Properties predicted by machine learning for possibly hypothetical materials.

Formula, Space group, Functional, "Optical dielectric constant (real part, 633 nm)"
CaY3Sb12As4Pd8, R3m, ML-r2SCAN, 3.8